Machine-learning estimates, not calculations

Pmmn RuB2(100) on R-3c GaF3(0001) was studied in ML-estimated r2SCAN+rVV10 (remark: this method failed a lab check: work of separation), where its work of separation (WoS) equals 1.79 J m⁻². Within ML-estimated r2SCAN+rVV10, a Pm3̄m TmTl(111)/Pnma GeSe(100) junction (remark: this method failed a lab check: work of separation) is found to have a work of separation (WoS) of 1.68 J m⁻². R-3 La4Ti3O12(0001) on P42/m La2Pd2O5(110) was studied in ML-estimated r2SCAN+rVV10, where its work of separation (WoS) equals 1.73 J m⁻². Within ML-estimated r2SCAN+rVV10, Fm-3m Ir(110) on Pnma PbBi2S4(001) (remark: this method failed a lab check: work of separation) is found to have a work of separation (WoS) of 2.59 J m⁻². Within ML-estimated r2SCAN+rVV10, a Fm3̄m LaMg₃(110)/Pna2₁ CdP₂(100) junction (remark: this method failed a lab check: work of separation) is found to have a work of separation (WoS) of 1.34 J m⁻². Within ML-estimated r2SCAN+rVV10, a Fm3̄m HoS(100)/Pmn2₁ Cu₂MgSiS₄(010) junction (remark: this method failed a lab check: work of separation) is found to have a work of separation (WoS) of 0.78 J m⁻². a P6₃/mcm Zr₅Al₃C(101̄1)/Pmmn RuB₂(100) junction was studied in ML-estimated r2SCAN+rVV10, where its work of separation (WoS) equals 4.37 J m⁻². an I4/m Nb₅Se₄(100)/R3̄c AlF₃(101̄4) junction was studied in ML-estimated r2SCAN+rVV10 (remark: this method failed a lab check: work of separation), where its work of separation (WoS) equals 0.88 J m⁻².